# ML estimates for possibly hypothetical materials

| crystal | symmetry | method | Poisson's ratio (μ) |
|---|---|---|---|
| WTl2O6 | P2_12_12_1, #19 | ML-r2SCAN | 0.357 |